Estimates from a network trained on simulations for real and hypothetical materials (not simulated directly).

Sc2NZn (#166) by ML-DFT (r2SCAN) → absorption cross section per unit volume of a small sphere in water from 400 to 700 nm 20.9 μm²/μm³
intermetallic AgMgPt (#62) by ML-DFT (r2SCAN) → absorption cross section per unit volume of a small sphere in water from 400 to 700 nm 23.3 μm²/μm³
lanthanum scandium aluminum nitride LaSc2AlN (#123) by ML-DFT (r2SCAN) → absorption cross section per unit volume of a small sphere in water from 400 to 700 nm 17.1 μm²/μm³
intermetallic LaHg6 (#123) by ML-DFT (r2SCAN) → absorption cross section per unit volume of a small sphere in water from 400 to 700 nm 16.7 μm²/μm³
LaIn3As2Pt2 (P21) by ML-DFT (r2SCAN) → absorption cross section per unit volume of a small sphere in water from 400 to 700 nm 12.6 μm²/μm³
yttrium silver germanide Y3Ag2Ge4 (#12) by ML-DFT (r2SCAN) → absorption cross section per unit volume of a small sphere in water from 400 to 700 nm 14.0 μm²/μm³
hafnium platinum arsenide Hf2PtAs (#11) by ML-DFT (r2SCAN) → absorption cross section per unit volume of a small sphere in water from 400 to 700 nm 12.6 μm²/μm³
Hf3O4 (Fd-3m) by ML-DFT (r2SCAN) → absorption cross section per unit volume of a small sphere in water from 400 to 700 nm 28.8 μm²/μm³
intermetallic NdPd2Zn2Ga2 (#166) by ML-DFT (r2SCAN) → absorption cross section per unit volume of a small sphere in water from 400 to 700 nm 25.5 μm²/μm³
La2Mn4ZnTe (P-3m1) by ML-DFT (r2SCAN) → absorption cross section per unit volume of a small sphere in water from 400 to 700 nm 19.2 μm²/μm³
intermetallic Mg2HfZn3 (#123) by ML-DFT (r2SCAN) → absorption cross section per unit volume of a small sphere in water from 400 to 700 nm 13.2 μm²/μm³
intermetallic Hf3Ni4Sn2In2 (#71) by ML-DFT (r2SCAN) → absorption cross section per unit volume of a small sphere in water from 400 to 700 nm 12.2 μm²/μm³
Ca3SiAl5 (#189) by ML-DFT (r2SCAN) → absorption cross section per unit volume of a small sphere in water from 400 to 700 nm 13.1 μm²/μm³
intermetallic Hf2Co3Zn2 (#12) by ML-DFT (r2SCAN) → absorption cross section per unit volume of a small sphere in water from 400 to 700 nm 12.9 μm²/μm³
intermetallic Sr4Zn3In (#2) by ML-DFT (r2SCAN) → absorption cross section per unit volume of a small sphere in water from 400 to 700 nm 36.2 μm²/μm³
intermetallic Zr2PtGa3 (#166) by ML-DFT (r2SCAN) → absorption cross section per unit volume of a small sphere in water from 400 to 700 nm 13.8 μm²/μm³